Predictions of a model fitted to DFT for real and hypothetical materials.

* tetragonal BaSrTi$_2$O$_6$ (110) [perovskite (100)]/c-BN (110): ML-r2SCAN+rVV10 minimum interfacial distance 1.52 Å
* Pnnm CrB4(001) on Pnma CaTiO3(010): ML-r2SCAN+rVV10 minimum interfacial distance 1.46 Å
* rhombohedral Al$_2$O$_3$ (01$\bar{1}$2)/cubic KBr (100): ML-r2SCAN+rVV10 minimum interfacial distance 2.67 Å
* pyrochlore Ca$_2$Ta$_2$O$_7$ (100)/cubic SrF$_2$ (110): ML-r2SCAN+rVV10 minimum interfacial distance 2.06 Å
* monoclinic Li$_3$TaO$_4$ (001)/hexagonal Na$_3$Sb (0001): ML-r2SCAN+rVV10 minimum interfacial distance 2.24 Å
* monoclinic Pt$_5$Se$_4$ (001)/cubic LaMg$_2$ (111): ML-r2SCAN+rVV10 minimum interfacial distance 2.59 Å
* tetragonal CuAu (101)/antifluorite Mg$_2$Si (111): ML-r2SCAN+rVV10 minimum interfacial distance 2.44 Å
* trigonal TiTe$_2$ (0001)/orthorhombic SrSn (010): ML-r2SCAN+rVV10 minimum interfacial distance 3.21 Å
* orthorhombic NiFe$_2$O$_4$ (100) [spinel (110)]/tetragonal CuGaS$_2$ (110): ML-r2SCAN+rVV10 minimum interfacial distance 1.90 Å
* rock-salt HoAs (100)/413 MAX phase AlTi$_4$N$_3$ (0001): ML-r2SCAN+rVV10 minimum interfacial distance 2.58 Å
* cubic BP (110)/antifluorite Rh$_2$P (111), lattice match 3: ML-r2SCAN+rVV10 minimum interfacial distance 2.08 Å
* cubic Cs$_2$PbCl$_6$ (111)/TiO$_2$ (100) (P4$_2$/mnm): ML-r2SCAN+rVV10 minimum interfacial distance 3.08 Å
* CsCl-type ThTe (100)/tetragonal LiOH (001): ML-r2SCAN+rVV10 minimum interfacial distance 2.34 Å
* orthorhombic P$_2$O$_5$ (100)/tetragonal SnO$_2$ (110): ML-r2SCAN+rVV10 minimum interfacial distance 2.01 Å
* rock-salt LuN (100)/tetragonal CuGaS$_2$ (110), lattice match 2: ML-r2SCAN+rVV10 minimum interfacial distance 1.94 Å
* tetragonal BaNb$_4$O$_6$ (100)/trigonal GaPO$_4$ (0001): ML-r2SCAN+rVV10 minimum interfacial distance 1.97 Å
* I41/a BaWO4(001) on P42/nmc HfO2(001), fit 2: ML-r2SCAN+rVV10 minimum interfacial distance 2.23 Å
* rock-salt HoAs (100)/hexagonal BN (0001): ML-r2SCAN+rVV10 minimum interfacial distance 3.51 Å
* cubic KMgF$_3$ (100)/cubic GaSb (110): ML-r2SCAN+rVV10 minimum interfacial distance 2.74 Å
* hexagonal BN (0001)/tetragonal ZrO$_2$ (001): ML-r2SCAN+rVV10 minimum interfacial distance 2.70 Å
* CrB-type TaB (010)/fcc Al (100): ML-r2SCAN+rVV10 minimum interfacial distance 2.51 Å
* R-3m Bi3Se4(0001) on P-4m2 InGaP2(100) [zincblende (110)]: ML-r2SCAN+rVV10 minimum interfacial distance 2.83 Å
* P63/mmc Ti3SiC2(0001) on I4/mcm CuAl2(110), fit 2: ML-r2SCAN+rVV10 minimum interfacial distance 2.60 Å
* tetragonal Ga$_2$Te$_5$ (100)/cubic CoSi (110): ML-r2SCAN+rVV10 minimum interfacial distance 2.43 Å